# ML estimates for known or invented materials (not calculations)

With ML-r²SCAN+rVV10, we obtain for TlSbTe2(0001) on a BaTe(100) substrate (remark: this method failed a lab check) a work of separation of 0.34 J/m². Calculations on Cmcm ZrGe2(010) on P6/mmm La10Si8O3(10-10), fit 2 with ML-r²SCAN+rVV10 (remark: this method failed a lab check) yield a work of separation of 2.23 J/m². Calculations on TaMoN(001) on a hexagonal MoTe2(0001) substrate with ML-r²SCAN+rVV10 (remark: this method failed a lab check) yield a work of separation of 0.83 J/m². Calculations on GeAsSe(001) on a SrN2O6(111) substrate with ML-r²SCAN+rVV10 (remark: this method failed a lab check) yield a work of separation of 0.16 J/m². With ML-r²SCAN+rVV10, we obtain for PdCoO2(01-12) on an YP(100) substrate (remark: this method failed a lab check) a work of separation of 1.49 J/m². With ML-r²SCAN+rVV10, we obtain for KH(100) on an Ag2BaSnSe4(010) substrate (remark: this method failed a lab check) a work of separation of 0.19 J/m². With ML-r²SCAN+rVV10, we obtain for Os(0001) on a KZnF3(110) substrate (remark: this method failed a lab check) a work of separation of 0.83 J/m². Calculations on SnWO4(010) on a CuGaSe2(101) substrate with ML-r²SCAN+rVV10 (remark: this method failed a lab check) yield a work of separation of 0.40 J/m².